Estimates for ideal, clean interfaces

{"formula": "Im-3m W(110) on Pnma CoB(210)", "xc": "surrogate r²SCAN+rVV10", "work of separation [J/m²]": 5.32}
{"formula": "tetragonal silver aluminum selenide (101)/orthorhombic Ba2ZnSb2(110) stack", "xc": "surrogate r²SCAN+rVV10", "work of separation [J/m²]": 0.68}